# Values estimated by a neural network for possibly hypothetical materials (not first-principles results)

We ran an ML model of a dielectric-dependent hybrid + spin-orbit coupling on the junction between SrTiO3 and Ba0.5Sr0.5Zr0.25Ti0.75O3, coherently strained to (001)-oriented SrZr0.5Sn0.5O3 (remark: this method failed a lab check) and found that its ΔEc (Ba0.5Sr0.5Zr0.25Ti0.75O3 relative to SrTiO3) is -0.05 eV.

We ran an ML model of a dielectric-dependent hybrid + spin-orbit coupling on BaTiO3/BaZrO3 on K0.5Na0.5TaO3(001) (remark: this method failed a lab check) and found that its ΔEc (BaZrO3 relative to BaTiO3) is 1.40 eV.

We ran an ML model of a dielectric-dependent hybrid + spin-orbit coupling on CaHfO3/CaZrO3 on SrTiO3(001) (remark: this method failed a lab check) and found that its ΔEc (CaZrO3 relative to CaHfO3) is -0.54 eV.

When the junction between β-Al0.5In0.25Ga1.25O3 and β-Ga0.5Al1.5O3, coherently strained to (010)-oriented β-AlIn0.5Ga0.5O3 is calculated with an ML model of a dielectric-dependent hybrid + spin-orbit coupling (remark: this method failed a lab check), the ΔEc (β-Al1.5Ga0.5O3 relative to β-Al0.5In0.25Ga1.25O3) is 1.17 eV.

We ran an ML model of a dielectric-dependent hybrid + spin-orbit coupling on the junction between Sr0.5Ba0.5TiO3 and NaSbO3, coherently strained to (001)-oriented SrZr0.25Sn0.75O3 (remark: this method failed a lab check) and found that its ΔEc (NaSbO3 relative to Ba0.5Sr0.5TiO3) is -1.30 eV.

When the junction between YInO3 and KNbO3, coherently strained to (001)-oriented SrTiO3 is calculated with an ML model of a dielectric-dependent hybrid + spin-orbit coupling (remark: this method failed a lab check), the ΔEc (KNbO3 relative to YInO3) is -2.16 eV.

When β-Al0.25In0.5Ga1.25O3/β-In0.5Ga1.5O3 on β-Al2O3(−201) is calculated with an ML model of a dielectric-dependent hybrid + spin-orbit coupling (remark: this method failed a lab check), the ΔEc (β-In0.5Ga1.5O3 relative to β-Al0.25In0.5Ga1.25O3) is -0.13 eV.

We ran an ML model of a dielectric-dependent hybrid + spin-orbit coupling on the junction between BaGe0.5Hf0.5O3 and YLuO3, coherently strained to (001)-oriented Ba0.5Pb0.5Sn0.5Ti0.5O3 (remark: this method failed a lab check) and found that its ΔEc (YLuO3 relative to BaHf0.5Ge0.5O3) is 0.70 eV.